Learned estimates of DFT results for materials that may not exist:

ML-r²SCAN+rVV10 gives amorphous 76.5SiO2-16Y2O3-4.9La2O3-2.5Al2O3 (mol%) (remark: a learned potential made the glass) a density ρ of 3.54 g cm⁻³. ML-r²SCAN+rVV10 gives amorphous 91.3SiO2-8.7K2O (mol%) (remark: a learned potential made the glass) a density ρ of 2.24 g cm⁻³. ML-r²SCAN+rVV10 predicts that amorphous 58.6SiO2-36.6HfO2-4.7Nb2O5 (mol%) (remark: a learned potential made the glass) has a density ρ of 4.61 g cm⁻³. ML-r²SCAN+rVV10 gives amorphous 56ZrO2-14.9La2O3-25TiO2-4.2Y2O3 (mol%) (remark: a learned potential made the glass) a density ρ of 5.41 g cm⁻³.